Estimates, from a fitted model

For each compound: ML-estimated elastic constant C13 [GPa]; ML-estimated Young's modulus [gigapascals]; ML-estimated atomic volume [Å³/atom]; ML-estimated thermal conductivity [W/(m K)]
RuSi2 (P6/mmm) = 109, 263, 13.87, 19
zinc dihydride = 16.4, 39.4, 11.14, 5.0
Ir7C3 = 245, 347, 12.11, 23
Hf5B11 = 125, 548, 9.82, 120
indium(II) oxide = 63, 77, 17.51, 21
FeCoBi5 = 42.1, 52, 24.9, 3.1
Ir5P3 = 206, 249, 14.02, 37
In7N6 = 103, 143, 15.59, 69
Er0.95Gd0.05 = 24.3, 69, 30.6, 8
SiBr6 = 4.58, 9.6, 35.1, 0.75
Al5LaRh = 51, 155, 19.01, 35
Hf0.9Zr0.1SiO4 = 154, 290, 10.82, 10
KLiO4Se = 19.4, 38.3, 15.48, 1.6
C3In2N6 = 62, 70, 14.40, 6.0
MgBi = 23.0, 40.3, 29.1, 16
niobium monochloride = 27.7, 63, 20.7, 12
H3CN2 = 9.9, 23.6, 8.76, 4.0
ZnF4 = 19.7, 52, 12.70, 2.9
BrF9Mg3 = 31.3, 70, 12.82, 2.2
Co0.94Mn0.06O2H2 = 30.3, 78, 8.07, 5.3
SrMn(TiO3)2 = 108, 220, 11.38, 2.5
Re0.92Tc0.08 = 212, 456, 14.62, 40
B3.4Cu0.6C (R-3m) = 101, 347, 7.96, 39
BrCdCl = 12.5, 27.5, 26.8, 1.3
Ti5Pb3 (P63/mcm) = 47.5, 94, 19.91, 2.9
PdZn2 = 91, 105, 14.93, 80
Ag2BeGeS4 = 57, 66, 19.56, 0.8